Machine-learning estimates, not calculations

Crystal  Symmetry  System  Functional  Migration barrier [eV]
4H-SiC  P6_3mc, #186  V_{Si}-mediated Ca_{Si} diffusion, q=0  ML-estimated DFT (r2SCAN)  4.89
β-Ga2O3  C2/m, #12  Hf_{i} diffusion, q=+2  ML-predicted DFT (r2SCAN)  1.85
monoclinic HfO2  P2_1/c, #14  interstitial vanadium diffusion, q=+2  surrogate hybrid DFT (HSE06)  2.93
MgO  Fm-3m  La migration by the vacancy mechanism, rock-salt, on Mg's site, paired with a vacancy of Mg, charge -1  surrogate hybrid DFT (HSE06)  2.85
zircon-type ZrSiO4  I4_1/amd, #141  Ta_{i} diffusion, q=+3  surrogate DFT (r2SCAN)  0.99
Y3Al5O12  Ia-3d  S migration by the interstitial mechanism, garnet, charge 0  ML-predicted DFT (r2SCAN)  0.84
hexagonal La2O3  P-3m1, #164  Cl_{i} diffusion, q=+1  ML-predicted DFT (r2SCAN)  1.13
zinc-blende ZnSe  F-43m, #216  Ta_{i} diffusion, q=+2  ML-predicted DFT (r2SCAN)  1.31
HfSiO4  I41/amd  Br migration by the vacancy mechanism, zircon-type, on O's site, paired with a vacancy of O, charge +1  ML-predicted DFT (r2SCAN)  4.16
zinc-blende GaSb  F-43m, #216  V_{Ga}-mediated Hf_{Ga} diffusion, q=+1  estimated DFT (r2SCAN)  1.91
rutile SnO2  P4_2/mnm, #136  Fe_{i} diffusion, q=+3  ML-DFT (r2SCAN)  0.55
bixbyite In2O3  Ia-3, #206  H_{i} diffusion, q=+1  estimated hybrid DFT (HSE06)  0.89
zinc-blende CdTe  F-43m, #216  V_{Te}-mediated C_{Te} diffusion, q=+2  ML-predicted DFT (r2SCAN)  1.32
Ge  Fd-3m  Ru migration by the vacancy mechanism, diamond-cubic, on Ge's site, paired with a vacancy of Ge, charge -1  ML-predicted DFT (r2SCAN)  1.14
ordered zinc-blende In0.5Ga0.5As  P-4m2, #115  V_{As}-mediated I_{As} diffusion, q=-1  ML-hybrid DFT (HSE06)  2.73
wurtzite AlN  P6_3mc, #186  Mn_{i} diffusion, q=+2  ML-DFT (r2SCAN)  2.07
MoS2  P63/mmc  Ni migration by the interstitial mechanism, bulk 2H, charge +2  ML-hybrid DFT (HSE06)  1
fcc Ag  Fm-3m, #225  F_{i} diffusion  ML-DFT (r2SCAN)  0.3
tetragonal ZrO2  P4_2/nmc, #137  Ga_{i} diffusion, q=+3  ML-predicted DFT (r2SCAN)  1.91
zinc-blende AlAs  F-43m, #216  V_{Al}-mediated Cu_{Al} diffusion, q=-5  ML-estimated hybrid DFT (HSE06)  1.75
GeO2  P42/mnm  Al migration by the interstitial mechanism, rutile, charge +1  ML-predicted hybrid DFT (HSE06)  1.26
rutile TiO2  P4_2/mnm, #136  Bi_{i} diffusion, q=+1  ML-estimated hybrid DFT (HSE06)  1.28
zinc-blende ZnS  F-43m, #216  W_{i} diffusion, q=+1  ML-estimated hybrid DFT (HSE06)  1.06
β-Si3N4  P6_3/m, #176  interstitial vanadium diffusion, q=0  ML-DFT (r2SCAN)  0.7